Estimates for ideal, clean interfaces

Mg2GeO4(111) [Fd-3m] on top of Ba4Ta2O9(0001) [P63/m] was studied in ML-predicted r²SCAN+rVV10, where its work of separation (WoS) equals 1.65 J m⁻².

HfB12(111) [Fm-3m] on top of BN(111)B [F-43m] was studied in ML-predicted r²SCAN+rVV10 (remark: this method failed a lab check: work of separation), where its work of separation (WoS) equals 4.62 J m⁻².

NiSb2(010) [Pnnm] on top of KYS2(0001) [R-3m] was studied in ML-predicted r²SCAN+rVV10 (remark: this method failed a lab check: work of separation), where its work of separation (WoS) equals 0.31 J m⁻².

Within ML-predicted r²SCAN+rVV10, Ba2Nb5O9(001) [P4/mmm] on top of Ni3Se2(10-11) [R32] is found to have a work of separation (WoS) of 1.29 J m⁻².

Si-terminated RuSi(111) (caesium chloride structure) covered by Li(110) was studied in ML-predicted r²SCAN+rVV10 (remark: this method has passed no lab check, and failed one on pairs that react), where its interfacial cleavage energy equals 2.54 J m⁻².

Within ML-predicted r²SCAN+rVV10, Pm-3m ScPd3(111) on F-43m BP(111)B (remark: this method failed a lab check: work of separation) is found to have a work of separation (WoS) of 2.57 J m⁻².

PdAs2(111) [Pa-3] on top of GaSb(111)A [F-43m] was studied in ML-predicted r²SCAN+rVV10 (remark: this method failed a lab check: work of separation), where its work of separation (WoS) equals 1.47 J m⁻².

ZrIr3(111) [Pm-3m] on top of SrCaGe(001) [Pnma] was studied in ML-predicted r²SCAN+rVV10 (remark: this method failed a lab check: work of separation), where its work of separation (WoS) equals 2.33 J m⁻².

Within ML-predicted r²SCAN+rVV10, Hf2Te(001) [C2/m] on top of Hf5Si3(10-10) [P63/mcm] is found to have a work of separation (WoS) of 2.47 J m⁻².

Within ML-predicted r²SCAN+rVV10, RuB2(210) (ruthenium diboride structure) covered by Co(0001) (remark: this method has passed no lab check, and failed one on pairs that react) is found to have an interfacial cleavage energy of 3.87 J m⁻².

Pm-3m VIr3(100) on P63/mmc Na3Sb(0001) was studied in ML-predicted r²SCAN+rVV10 (remark: this method failed a lab check: work of separation), where its work of separation (WoS) equals 1.62 J m⁻².

Within ML-predicted r²SCAN+rVV10, Ni2B(110) [I4/mcm] on top of Ta2GaC(0001) [P63/mmc] is found to have a work of separation (WoS) of 5.27 J m⁻².

MoB(001) [I41/amd] on top of NdS2(100) [P21/c] was studied in ML-predicted r²SCAN+rVV10 (remark: this method failed a lab check: work of separation), where its work of separation (WoS) equals 1.46 J m⁻².

Within ML-predicted r²SCAN+rVV10, Bi4Se3(0001) [R-3m] on top of La4Ti3O12(0001) [R-3] (remark: this method failed a lab check: work of separation) is found to have a work of separation (WoS) of 0.37 J m⁻².

TiH2(101) [I4/mmm] on top of Ni3Sn4(20-1) [C2/m] was studied in ML-predicted r²SCAN+rVV10, where its work of separation (WoS) equals 1.7 J m⁻².

Within ML-predicted r²SCAN+rVV10, YSi2(001) [I41/amd] on top of K(100) [Im-3m] is found to have a work of separation (WoS) of 1.11 J m⁻².

Fm-3m Al(111) on Pnma NdBO3(100) was studied in ML-predicted r²SCAN+rVV10 (remark: this method failed a lab check: work of separation), where its work of separation (WoS) equals 1.08 J m⁻².

Within ML-predicted r²SCAN+rVV10, ZnSe(110) [F-43m] on top of ZrCl2(0001) [R3m] is found to have a work of separation (WoS) of 0.19 J m⁻².

Within ML-predicted r²SCAN+rVV10, ZrO2(101) [P42/nmc] on top of InGaSb2(112) [P-4m2] [zincblende (110)] is found to have a work of separation (WoS) of 0.55 J m⁻².

Pm-3m TbZn(110) on Pm-3m ZrRu(100) was studied in ML-predicted r²SCAN+rVV10, where its work of separation (WoS) equals 3.74 J m⁻².

ScSe(100) [Fm-3m] on top of LiZnP(110) [F-43m] was studied in ML-predicted r²SCAN+rVV10 (remark: this method failed a lab check: work of separation), where its work of separation (WoS) equals 0.93 J m⁻².

I-42d AgInSe2(110) on Fd-3m C(110) was studied in ML-predicted r²SCAN+rVV10, where its work of separation (WoS) equals 1.47 J m⁻².

Within ML-predicted r²SCAN+rVV10, LaCd(110) [Pm-3m] on top of GaAs(100) [F-43m] (remark: this method failed a lab check: work of separation) is found to have a work of separation (WoS) of 2.05 J m⁻².

HfB2(0001) [P6/mmm] on top of Nb5N6(0001) [P63/mcm] was studied in ML-predicted r²SCAN+rVV10, where its work of separation (WoS) equals 3.63 J m⁻².